Estimated by a model fitted to DFT

{"compound": "Ga₂O₃ (100) (C2/m) with a Ti₃Al (101̄0) (P6₃/mmc) overlayer", "method": "ML-r2SCAN+rVV10", "remark": "this method failed a lab check: work of separation", "work of separation [J/m²]": 2.23}
{"compound": "Y₄C₅ (010) (Pbam) with a PrHg (110) (Pm3̄m) overlayer", "method": "ML-r2SCAN+rVV10", "work of separation [J/m²]": 2.05}
{"compound": "Nb (110)/Li-ended LiAlO₂ (101) interface", "method": "ML-r2SCAN+rVV10", "remark": "this method failed a lab check: a work of adhesion's change between two substrates", "work of separation [J/m²]": 0.98}
{"compound": "TiO (201̄) (C2/m) with a NbN (101̄0) (P6̄m2) overlayer", "method": "ML-r2SCAN+rVV10", "work of separation [J/m²]": 3.82}